Estimated by a model fitted to DFT

We ran ML-r2SCAN+rVV10 on Os(0001) on MoB2(10−14) (rhombohedral MoB2 structure) (remark: this method has passed no lab check, and failed one on pairs that react) and found that its work of separation W_sep is 4.4 J m⁻².

We ran ML-r2SCAN+rVV10 on V₂GaC(10-10)/V₃B₄(110) and found that its work of separation W_sep is 2.4 J m⁻².

When PdCoO₂(0001)/silver sulfate (001) is calculated with ML-r2SCAN+rVV10 (remark: this method failed a lab check: work of separation), the work of separation W_sep is 1.9 J m⁻².

We ran ML-r2SCAN+rVV10 on Cr₅B₃(001)/gallium phosphide (100) (remark: this method failed a lab check: work of separation) and found that its work of separation W_sep is 4 J m⁻².